Surrogate-model predictions for materials that may not exist:

Calculations on cubic Si(110) covered by defect chalcopyrite ZnIn2Se4(001), lattice match 3 with ML-r²SCAN+rVV10 yield an interfacial dipole shift of -0.26 eV.
Calculations on FeBe3Mo2 (No. 194) with ML-DFT (r2SCAN) yield a lowest plasmon energy ħω_pl of 20.8 eV.
With ML-r²SCAN+U, we obtain for MoScYb2O6 (No. 14) a max. plasma freq. of 0.65 eV.
Calculations on RbClO2 (No. 63) with ML-r²SCAN with spin–orbit coupling yield a spin-orbit-induced spin splitting in the valence band of 0.00 meV.
With ML-HSE06 with spin–orbit coupling, we obtain for an In0.125Ga0.875As0.1875Sb0.8125/Al0.6875Ga0.3125As0.6875Sb0.3125 heterostructure on InP(001) an estimated energy gap of In0.125Ga0.875As0.1875Sb0.8125 of 0.498 eV.
Calculations on melt-quenched amorphous (In2O3)0.439(SiO2)0.403(ZnO)0.158 with ML-r²SCAN+rVV10 (remark: a learned potential made the glass) yield a mean coordination of the cations of 5.02.
With ML-DFT (r2SCAN), we obtain for Ni6Sn5Ge6 (No. 229) a lowest plasmon energy ħω_pl of 16.5 eV.
With ML-DFT (r2SCAN), we obtain for Tl3SbO3 (C2/m) (at 300 K) a median speed of heat-carrying phonons of 1.128 km/s.